AcLa3Al3Zn6Pd2 (P-6m2, no. 187); ML-DFT-r2SCAN; phonon-limited resistivity at 300 K: 73 μΩ cm
Co(0001) on AlF3(01−12) (rhombohedral trifluoride structure); ML-r2SCAN+rVV10 with HSE06 band edges; electron barrier: 2.3 eV
KGa6AgGeSe12 (Amm2, no. 38); ML-r2SCAN and r2SCAN+rVV10; static permittivity: 11
SrTi5O11 (P2_1/c, no. 14), v_Ti center; ML-r2SCAN with HSE06 band edges (remark: further charges may be stable); transition level above valence band (0/-1): 1.6 eV
Sc3Pb4Co4Cu3Sn3Sb4 (Imm2, no. 44); ML-DFT-r2SCAN; predicted band gap: 0.0 eV
Sr3FeN4 (Fmm2); ML-DFT-r2SCAN; predicted band gap: 0.7 eV
As2Se2S (P-1, no. 2), S_Se center, growth conditions most conducive to defect formation; ML-r2SCAN+rVV10 with HSE06 band edges (remark: further charges may be stable); formation energy with Fermi level in mid gap: 0.0 eV
La4Ti6C5Cl6F4 (R-3m, no. 166); ML-r2SCAN+rVV10; predicted band gap: 0.0 eV
Zn0.625Cd0.375Se0.4375Te0.5625/InP1−xSbx (x = 0.375) (substrate: CdSe0.6875Te0.3125(110)); ML-HSE06 with spin–orbit coupling (remark: this method failed a lab check); hole barrier from the first layer into the second: -0.5 eV
PdMnMoO5 (P-1), Pd and Mn on each other's sites, charge: 0; ML-r2SCAN+U; energy to exchange two nearby atoms: 0.5 eV
K3Rb2NaHf2Se6S5 (P-1, no. 2); ML-r2SCAN+rVV10; hole mass: 2.5 m_e
ZrCu2P2 (P-3m1, no. 164), (0001) surface; ML-DFT-r2SCAN; work function: 4.4 eV
AlxGa1−xAs (x = 0.625)/AlxGa1−xSb (x = 0.8125) (substrate: InAs(001)); ML-HSE06 with spin–orbit coupling (remark: this method failed a lab check); electron barrier from the first layer into the second: 0.6 eV
amorphous Al45B30Si16Ba9 oxynitride with 34% N; ML-r2SCAN with HSE06's shift (remark: a learned potential made the glass; this method failed a lab check); predicted Tauc gap: 5.0 eV
AlNbO4 (C222_1, no. 20), (100) surface, from the bulk band edges; ML-DFT-r2SCAN; ionization energy: 8.3 eV
CaMg5 (P4/mmm, no. 123); ML-DFT-r2SCAN; energy of formation: 0.0 eV/atom